Estimates for ideal, clean interfaces

Q: What does ML-predicted r2SCAN+rVV10 give for R-3m PdCoO2(0001) on I4/mmm Tb2O2Te(103) (remark: this method failed a lab check: work of separation)?
A: The work of separation is 2.77 J/m².

Task: estimate the ML-predicted r2SCAN+rVV10 result for a film of OsSb2 (010) on SrAgP (10-10).
Answer: work of separation 0.77 J/m²

Task: estimate the ML-predicted r2SCAN+rVV10 result for Y (0001) on B-terminated AlB2 (0001) (aluminium diboride type) (remark: this method has passed no lab check, and failed one on pairs that react).
Answer: work of separation 4.3 J/m²

Task: estimate the ML-predicted r2SCAN+rVV10 result for a film of hexagonal C (0001) on V (100).
Answer: work of separation 2 J/m²

Task: estimate the ML-predicted r2SCAN+rVV10 result for a film of TaMoN (001) on HfIr3 (100).
Answer: work of separation 3.35 J/m²

Task: estimate the ML-predicted r2SCAN+rVV10 result for a film of tetragonal GeO2 (110) on Cs2GeF6 (110).
Answer: work of separation 0.38 J/m²

Task: estimate the ML-predicted r2SCAN+rVV10 result for a film of LaTe (100) on MoC (10-10).
Answer: work of separation 2.49 J/m²

Q: What does ML-predicted r2SCAN+rVV10 give for C2/m Hf2Te(001) on P-3m1 ThCu2P2(10-11) (remark: this method failed a lab check: work of separation)?
A: The work of separation is 1.23 J/m².

Q: What does ML-predicted r2SCAN+rVV10 give for Fm-3m Ni(111) on C2/m TaSb2(20-1)?
A: The work of separation is 2.59 J/m².

Q: What does ML-predicted r2SCAN+rVV10 give for C2/m NbAs2(001) on P63/mmc Mg(10-10)?
A: The work of separation is 2.28 J/m².

Task: estimate the ML-predicted r2SCAN+rVV10 result for Im-3m W(110) on Pm-3m VTc(110).
Answer: work of separation 5.89 J/m²

Q: What does ML-predicted r2SCAN+rVV10 give for Pm-3m NbIr3(110) on P63/mcm Zr5Ge3(10-10)?
A: The work of separation is 5.4 J/m².

Q: What does ML-predicted r2SCAN+rVV10 give for a film of Pb2ZrTiO6 (100) [perovskite (110)] on ZnGa2O4 (110)?
A: The work of separation is 2.66 J/m².

Q: What does ML-predicted r2SCAN+rVV10 give for P6/mmm YCu5(0001) on Pm-3m ScPd3(111)?
A: The work of separation is 3.73 J/m².

Q: What does ML-predicted r2SCAN+rVV10 give for P-3m1 BaMg2As2(0001) on I4/mmm Ba2ZnN2(101)?
A: The work of separation is 0.93 J/m².

Task: estimate the ML-predicted r2SCAN+rVV10 result for I4/mcm Hf2Ge(211) on Fm-3m Ag(111).
Answer: work of separation 2.46 J/m²